Calculated results with some random noise added

α-aluminum oxide [R3̄c], vacancy–magnesium defect pair (V_Al–Mg_Al) by approximate HSE06 hybrid DFT (remark: Mg_Al–v_Al(+1) can rearrange into a lower defect; the host may rearrange around Mg_Al–v_Al(+1); Mg_Al–v_Al(0) can rearrange into a lower defect; Mg_Al–v_Al can rearrange into a lower defect) => ε(0/+1) − E_v 1.16 eV
La2O3 [P-3m1], Zr migration by the interstitial mechanism, hexagonal, charge +4 by approximate r2SCAN meta-GGA => (0 0 1) in-plane migration barrier 1.52 eV
diamond cubic Si [Fd-3m], Au on Si's site next to Sb on Si's site by approximate HSE06 hybrid DFT => ε(0/+1) − E_v -0.15 eV
m-hafnia, magnesium–lanthanum defect pair (Mg_Hf–La_Hf) by approximate HSE06 hybrid DFT (remark: the host may rearrange around La_Hf–Mg_Hf(-1)) => association energy for La_Hf⁻¹ + Mg_Hf⁰ → (La_Hf–Mg_Hf)⁻¹ (positive if bound) 1.37 eV
4H-SiC [P63mc], S on C's site next to interstitial O by approximate HSE06 hybrid DFT => association energy for Fermi energy at mid-gap (positive if bound) 0.14 eV
diamond (carbon), beryllium-vacancy complex (V_C–Be_C) by approximate HSE06 hybrid DFT (remark: Be_C–v_C(-3) may not be converged) => association energy for Be_C⁻² + V_C⁻¹ → (Be_C–V_C)⁻³ (positive if bound) 1.3 eV
zinc-blende boron arsenide, vacancy–silicon defect pair (V_B–Si_B) by approximate HSE06 hybrid DFT => association energy for Si_B⁺¹ + V_B⁰ → (Si_B–V_B)⁺¹ (positive if bound) 0.02 eV
α-quartz SiO2 [P3221], Ga on Si's site next to Mg on Si's site by approximate HSE06 hybrid DFT (remark: the host may rearrange around Mg_Si(0)) => association energy for Ga_Si⁻¹ + Mg_Si⁰ → (Ga_Si–Mg_Si)⁻¹ (positive if bound) 0.96 eV
yttrium fluoride [Pnma], silver diffusing interstitially, orthorhombic, 1+ charge state by approximate r2SCAN meta-GGA => migration barrier E_m in the [0 1 0] direction 0.54 eV
β-Si3N4 [P63/m], Ti on Si's site next to a vacancy of Si by approximate HSE06 hybrid DFT (remark: Ti_Si–v_Si(0) can rearrange into a lower defect; the host may rearrange around Ti_Si–v_Si(0); Ti_Si–v_Si can rearrange into a lower defect; v_Si can rearrange into a lower defect) => association energy for neutral defects (positive if bound) 0.54 eV
wurtzite aluminum nitride [P6₃mc], hydrogen–germanium defect pair (Hᵢ–Ge_Al) by approximate HSE06 hybrid DFT => association energy for Ge_Al⁺¹ + Hᵢ⁻¹ → (Ge_Al–Hᵢ)⁰ (positive if bound) 0.39 eV
HZO [Pc], vacancy–aluminum defect pair (V_O–Al_Hf), an ordered alloy by approximate HSE06 hybrid DFT => association energy for Al_Hf⁻¹ + V_O⁺² → (Al_Hf–V_O)⁺¹ (positive if bound) 1.33 eV
hexagonal gallium nitride, calcium–arsenic defect pair (Ca_Ga–As_N) by approximate HSE06 hybrid DFT (remark: As_N–Ca_Ga can rearrange into a lower defect) => ε(0/+1) − E_v 1.17 eV
rutile SnO2 [P42/mnm], N on O's site next to N on O's site by approximate HSE06 hybrid DFT => association energy for N_O⁰ + N_O⁺³ → (N_O–N_O)⁺³ (positive if bound) 3.52 eV
beta-Ga2O3 [C2/m], Ca on Ga's site next to Ti on Ga's site by approximate HSE06 hybrid DFT => association energy for Ca_Ga⁰ + Ti_Ga⁺¹ → (Ca_Ga–Ti_Ga)⁺¹ (positive if bound) 0.14 eV
indium(III) oxide [Ia3̄], iron diffusing interstitially, bixbyite, 3+ charge state, unpaired electrons: 5 by approximate HSE06 hybrid DFT => E_mig for 3D diffusion 1 eV
germanium [Fd3̄m], diffusion of germanium-site tellurium via germanium vacancies, diamond-cubic, 2- charge state by approximate r2SCAN meta-GGA => E_mig for 3D diffusion 1.74 eV
cubic yttria, vacancy–fluorine defect pair (V_O–F_O) by approximate HSE06 hybrid DFT => association energy for Fermi energy at the conduction band edge (positive if bound) -0.09 eV
tungsten disulfide [P6₃/mmc], gold diffusing interstitially, bulk 2H, 1+ charge state by approximate r2SCAN meta-GGA (remark: r2SCAN's barrier changed by -0.10 eV from the smaller supercell to the larger, so it may not be converged in the cell's size) => (0 0 1) in-plane migration barrier 0.43 eV
zirconium silicate [I4₁/amd], phosphorus–nitrogen defect pair (P_Si–N_O) by approximate HSE06 hybrid DFT (remark: N_O–P_Si(+5) may not be converged; the host may rearrange around N_O–P_Si(+3); the host may rearrange around N_O–P_Si(+5)) => ε(+3/+5) − E_v 0.45 eV
gallium arsenide [F4̄3m], platinum diffusing interstitially, zinc-blende, neutral charge state by approximate HSE06 hybrid DFT => E_mig for 3D diffusion 0.71 eV
zinc selenide [F4̄3m], sodium diffusing interstitially, zinc-blende, 1+ charge state by approximate r2SCAN meta-GGA => E_mig for 3D diffusion 1.28 eV
h-BN [P63/mmc], Be on B's site next to a vacancy of N by approximate HSE06 hybrid DFT => ε(−2/−1) − E_v 4.77 eV
hafnium silicate [I4₁/amd], titanium–nitrogen defect pair (Ti_Hf–N_O) by approximate HSE06 hybrid DFT (remark: N_O–Ti_Hf(+4) may not be converged; the host may rearrange around N_O–Ti_Hf(+4)) => association energy for N_O⁺⁴ + Ti_Hf⁰ → (N_O–Ti_Hf)⁺⁴ (positive if bound) 0.85 eV